{"compound": "Er7In9O24", "space_group": "R-3", "system": "Er migration by the vacancy mechanism, charge: 3, path: the easiest", "method": "ML-r2SCAN+rVV10 on a learned potential's paths", "migration barrier [eV]": 2.7}
{"compound": "mercury sulfide HgS", "space_group": "F-43m", "system": "migration of the S interstitial, path: the easiest", "method": "ML-r2SCAN+rVV10 on a learned potential's paths", "migration barrier [eV]": 0.1}
{"compound": "indium nitride InN", "space_group": "P63/mmc", "system": "N vacancy migration, path: the easiest", "method": "ML-r2SCAN on a learned potential's paths", "migration barrier [eV]": 1.7}
{"compound": "manganese silicide Mn3Si10", "space_group": "P63/mmc", "system": "migration of the Si interstitial, path: the easiest", "method": "ML-r2SCAN on a learned potential's paths", "migration barrier [eV]": 1.0}
{"compound": "strontium sulfide SrS", "space_group": "Fm-3m", "system": "migration of the Sr interstitial, ion charge: 2, path: the easiest", "method": "ML-r2SCAN on a learned potential's paths", "migration barrier [eV]": 1.0}
{"compound": "bismuth copper oxide BiCu2O3", "space_group": "I4/mmm", "system": "migration of the O interstitial, path: the easiest", "method": "ML-r2SCAN+rVV10 on a learned potential's paths", "migration barrier [eV]": 1.0}
{"compound": "Sr2Bi2O5", "space_group": "P21/c", "system": "Sr migration by the vacancy mechanism, charge: 2, path: the easiest", "method": "ML-r2SCAN on a learned potential's paths", "migration barrier [eV]": 1.2}
{"compound": "Sr2CoPO6", "space_group": "C2/m", "system": "Sr migration by the vacancy mechanism, charge: 2, path: the easiest", "method": "ML-r2SCAN+U on a learned potential's paths", "migration barrier [eV]": 2.5}